Machine-learning estimates, not calculations

{"compound": "beta-Si3N4", "space_group": "P63/m", "system": "C on N's site next to interstitial vanadium (V, which isn't a vacancy)", "method": "surrogate HSE06", "remark": "shallow levels aren't counted", "transition level above valence band (+1/0) [eV]": 3.16}
{"compound": "silicon", "system": "extra Cr atom between lattice sites as a nearest neighbour of Fe at an interstitial site", "method": "ML-HSE06", "binding energy in the neutral charge state [eV]": 0.56}
{"compound": "4H-SiC", "space_group": "P63mc", "system": "complex of chlorine in place of one carbon atom and tin on the carbon site", "method": "estimated HSE06", "binding energy (positive if they attract) (Cl_C(+2) + Sn_C(0) → Cl_C–Sn_C(+2)) [eV]": 0.14}
{"compound": "β-Ga2O3", "system": "Al on Ga's site next to W on Ga's site", "method": "ML-estimated HSE06", "remark": "shallow levels aren't counted", "+3/+2 transition level relative to the CBM (downward) [eV]": 2.39}
{"compound": "monoclinic ZrO2", "system": "Ca on the Zr sublattice and an extra Fe atom between lattice sites on neighbouring sites", "method": "estimated HSE06", "neutral complex dissociation energy [eV]": 4.77}
{"compound": "monoclinic HfO2", "system": "Ti at a site normally held by Hf immediately neighbouring the Ta_Hf substitutional defect", "method": "estimated HSE06", "energy released by the reaction Ta_Hf(+1) + Ti_Hf(-1) → Ta_Hf–Ti_Hf(0) [eV]": 0.34}
{"compound": "HfZrO4", "space_group": "Pc", "system": "complex of In on the Hf site and a Co interstitial, an ordered alloy", "method": "estimated HSE06", "remark": "shallow levels aren't counted", "0/-1 level below the conduction band minimum [eV]": 1.24}
{"compound": "bixbyite Y2O3", "system": "S(i) in charge state -2", "method": "ML-estimated r2SCAN", "diffusion barrier [eV]": 1.7}